Approximate values: calculated results with some random noise added.

With exchange and correlation described by approximate r2SCAN, the binding energy ((C_{N}–O_{i})³⁻ from C_{N}⁻ + O_{i}²⁻, > 0 is attractive) for a substitutional C impurity at the N site complexed with an interstitial O atom (C_{N}–O_{i}) in beta-Si3N4 (P63/m, #176) (remark: the host may rearrange around C_N–O_i(-3); the host may rearrange around O_i(-2)) is -1.57 eV.
Q: What is the approximate PBE0 binding energy ((Hf_{Si}–F_{i})⁺ from Hf_{Si}⁰ + F_{i}⁺, > 0 is attractive) for a substitutional Hf impurity at the Si site complexed with an interstitial F atom (Hf_{Si}–F_{i}) in quartz (SiO2) (P3221, #154) (remark: Hf_Si–F_i(+1) can rearrange into a lower defect; Hf_Si–F_i can rearrange into a lower defect; the host may rearrange around Hf_Si–F_i(+1); F_i(+1) can rearrange into a lower defect; F_i can rearrange into a lower defect)? A: 0.92 eV.
System: a substitutional Ga impurity at the Hf site complexed with a substitutional N impurity at the O site (Ga_{Hf}–N_{O}) in Hf1 O4 Zr1 (Pc, #7, ordered alloy) (remark: Ga_Hf–N_O(+6) may not be converged; the host may rearrange around Ga_Hf(+1); the host may rearrange around N_O(+5); N_O(+5) may not be converged); functional: approximate HSE06; binding energy ((Ga_{Hf}–N_{O})⁶⁺ from Ga_{Hf}⁺ + N_{O}⁵⁺, > 0 is attractive): about 2.0 eV.
Method: approximate HSE06; property: binding energy (EF at the CBM, > 0 is attractive); structure: a substitutional C impurity at the As site complexed with a substitutional S impurity at the As site (C_{As}–S_{As}) in cubic GaAs; value: about 0.88 eV.
At the approximate HSE06 level, the binding energy ((La_{Hf}–H_{i})⁺ from La_{Hf}⁰ + H_{i}⁺, > 0 is attractive) for a substitutional La impurity at the Hf site complexed with an interstitial H atom (La_{Hf}–H_{i}) in monoclinic HfO2 is 0.14 eV.
With approximate HSE06, the binding energy ((Au_{Si}–Fe_{i})⁰ from Au_{Si}⁻ + Fe_{i}⁺, > 0 is attractive) for a substitutional Au dopant complexed with an interstitial Fe atom (Au_{Si}–Fe_{i}) in c-Si is 1.2 eV.
The approximate r2SCAN binding energy ((C_{i}–F_{i})²⁻ from C_{i}⁻ + F_{i}⁻, > 0 is attractive) for the C self-interstitial complexed with an interstitial F atom (C_{i}–F_{i}) in 4H-SiC (P63mc, #186) is about 0.53 eV.
According to approximate r2SCAN, the binding energy ((Al_{Si}–Pt_{Si})⁺ from Al_{Si}⁻ + Pt_{Si}²⁺, > 0 is attractive) for a substitutional Al dopant complexed with a substitutional Pt dopant (Al_{Si}–Pt_{Si}) in diamond cubic Si (Fd-3m, #227) equals about 1.07 eV.
Result for interstitial H next to interstitial H in Si2N2O (Cmc21), approximate PBE0 level, binding energy ((H_{i}–H_{i})²⁺ from H_{i}⁺ + H_{i}⁺, > 0 is attractive): about -0.5 eV.
The entry for antisite Si on the Hf sublattice complexed with antisite Si on the Hf sublattice (Si_{Hf}–Si_{Hf}) in Hf1 O4 Si1 (I41/amd, #141) records the approximate HSE06 binding energy ((Si_{Hf}–Si_{Hf})⁰ from Si_{Hf}⁰ + Si_{Hf}⁰, > 0 is attractive) as about 0.9 eV.
For Au on Si's site next to Ge on Si's site in diamond cubic Si (Fd-3m), the binding energy ((Au_{Si}–Ge_{Si})⁺ from Au_{Si}⁺ + Ge_{Si}⁰, > 0 is attractive) expected from approximate r2SCAN is about -0.17 eV.
For a system consisting of a substitutional Al impurity at the Hf site complexed with a substitutional Zr impurity at the Hf site (Al_{Hf}–Zr_{Hf}) in ferroelectric orthorhombic HfO2 (remark: the host may rearrange around Al_Hf–Zr_Hf(+2); the host may rearrange around Al_Hf(+1)), the approximate HSE06 binding energy (Fermi level at the host's own trapped hole's level, > 0 is attractive) is 0.1 eV.
